ZrTe<sub>3</sub>Se<sub>6</sub> in P6<sub>3</sub>/mcm / ML-r²SCAN+SOC / conduction-band spin splitting: 0.0 meV
YZn<sub>11</sub>Ge in C2/m / ML-DFT (r2SCAN) / bulk modulus under hydrostatic loading: 92 GPa
Li<sub>2</sub>Nb<sub>2</sub>C<sub>3</sub>CoAs<sub>4</sub> in P4<sub>2</sub>/mcm / ML-DFT (r2SCAN) / magnetization: 0.008 T
Lu4YN5 in I-43m / ML-DFT (r2SCAN) / vib. free energy (200 K): 40.7 meV/atom
IrSb<sub>3</sub>(110) contacted by Co<sub>2</sub>Si(001) / ML-r²SCAN+rVV10 with HSE06 band edges (remark: this method failed a lab check) / p-SBH: -0.06 eV
Sm<sub>2</sub>O<sub>2</sub>Se in P-3m1 / ML-r²SCAN shifted to the HSE06 gap / long-wavelength refractive index: 2.26
Sc6Ti18Zn15Ag4Ru5 in P4/mmm / ML-DFT (r2SCAN) / interband contribution to ε<sub>2</sub> at 1.5 eV: 30.9
NdIr<sub>3</sub>B<sub>2</sub> in P6/mmm / ML-DFT (r2SCAN) / interband contribution to ε<sub>2</sub> at 2 eV: 20.3